Estimates, from a fitted model

ML-estimated Debye θ [K]:
Cl2 H2 K1 O9 V1 = 270
Ag1 Nd1 Ni4 = 323
KVCuS4 = 229
Ge1 Ho1 Ni1 = 314
Hf₀.₄₂Zr₀.₅₈ = 245
C14 Laves phase LuRe₂ = 255
Cu10 Ta7 = 318
AgAl₀.₀₂Ga₀.₉₈Te₂ = 181
Ca3 Co2 Se6 = 229
Au1 Rh1 Zn2 = 288
trinickel diarsenide = 324
EuNiGa3 = 260
BaCu₈.₉Pd₀.₁Sn₄ = 281
Fe1 P4 Sn4 = 327
Pr4Fe2As5 = 276
cubic Ni1 Y2 (#227) = 231
orthorhombic Pt₀.₇₇Nb₀.₂₃ (#63) = 284
Ge1 Ir3 P2 = 309
Ba1 Rh2 Ru2 = 215
Ba1 Mg4 S12 = 334
Ga20 Ho10 Ni9 = 318
Ga₀.₃₇Re₃Ge₆.₆₃ = 430
V₀.₈₆Ta₀.₁₄ = 331
As2 Ca1 Cu2 = 281
Sr2Ir2O7 = 367
Ba1 P2 Ru2 = 322
Ni2 Rh1 Yb1 = 278
Ge1 N1 Zn3 = 285
Pr₀.₉₈Sb₀.₈₁S₀.₁₂₁Te₁.₀₈₉ = 222
Al4 Ho1 = 376
B3 W7 = 448
monoclinic Al2 Rh3 S2 (#12) = 371